Calculated results with some random noise added

{"compound": "monoclinic HfO2", "space_group": "P21/c", "system": "nearest-neighbour pair of N occupying one O site and Al on the Hf sublattice", "method": "approximate HSE06", "remark": "Al_Hf–N_O(+4) has rearranged away from the named sites", "ε(+4/+3) referenced to the valence band edge [eV]": 0.98}
{"compound": "wurtzite GaN", "system": "Mg atom occupying a Ga site paired with a Ga vacancy", "method": "approximate HSE06", "remark": "Mg_Ga–v_Ga can rearrange into a lower defect", "ε(-1/-2) referenced to the valence band edge [eV]": 1.59}
{"compound": "HfZrO4", "space_group": "Pc", "system": "complex of F in place of one O atom and a vacant Zr site, an ordered alloy", "method": "approximate HSE06", "remark": "F_O–v_Zr(+1) can rearrange into a lower defect; the host may rearrange around F_O–v_Zr(+1); the host may rearrange around F_O–v_Zr(0); F_O–v_Zr can rearrange into a lower defect", "thermodynamic charge transition level (+1/0) from the valence band [eV]": 1.49}
{"compound": "4H-SiC", "system": "complex of B occupying one C site and interstitial C at nearest-neighbour separation", "method": "approximate HSE06", "remark": "B_C–C_i(+3) has rearranged away from the named sites; B_C–C_i(+2) has rearranged away from the named sites", "transition level for +3/+2 relative to the VBM [eV]": 1.03}
{"compound": "h-BN", "system": "Si_B substitutional defect with Si at a site normally held by B as its nearest neighbour", "method": "approximate HSE06", "remark": "Si_B–Si_B(-2) has rearranged away from the named sites", "0/-2 level relative to the VBM [eV]": 4.68}
{"compound": "monoclinic ZrO2", "system": "Sc on Zr's site next to interstitial H", "method": "approximate HSE06", "energy of the +1/0 transition above the valence band top [eV]": 0.39}
{"compound": "c-In2O3", "system": "Mo substituting for In as a nearest neighbour of an extra H atom between lattice sites", "method": "approximate HSE06", "transition level for +4/+3 relative to the VBM [eV]": 0.92}
{"compound": "theta-Al2O3", "system": "single Al vacancy in the first coordination shell of substitutional N on the O site", "method": "approximate HSE06", "remark": "N_O–v_Al(+2) can rearrange into a lower defect; N_O–v_Al can rearrange into a lower defect", "thermodynamic charge transition level (+2/+1) from the valence band [eV]": 1.33}
{"compound": "α-quartz GeO2", "space_group": "P3121", "system": "Al substituting for Ge", "method": "approximate HSE06", "ε(0/-1) above the valence band maximum [eV]": 1.52}
{"compound": "zinc-blende GaAs", "space_group": "F-43m", "system": "N at a site normally held by As immediately neighbouring the As monovacancy", "method": "approximate HSE06", "remark": "N_As–v_As(-3) can rearrange into a lower defect; N_As–v_As can rearrange into a lower defect; at or just beyond a band edge in HSE06", "ε(-1/-3) − E_V [eV]": 1.75}